{"formula": "non-crystalline silicon lanthanum germanium boron oxide (La/(Si+La+Ge+B) = 0.17, Ge/(Si+La+Ge+B) = 0.12, B/(Si+La+Ge+B) = 0.09)", "xc": "ML-r2SCAN+rVV10", "remark": "a learned potential made the glass", "formation energy E_f [eV/atom]": -2.9}
{"formula": "orthorhombic Ba4Si3Ga", "sg": "Pmm2, no. 25", "xc": "ML-r2SCAN+rVV10", "bulk modulus [GPa]": 33}
{"formula": "orthorhombic Ti2ZnB3", "sg": "Cmcm, no. 63", "xc": "ML-DFT-r2SCAN", "bulk modulus [GPa]": 198}
{"formula": "Cmce P(010) on R-3 ZnSnF6(01-12)", "xc": "ML-r2SCAN+rVV10 with HSE06 band edges", "VBO (film − the substrate) [eV]": 6.2}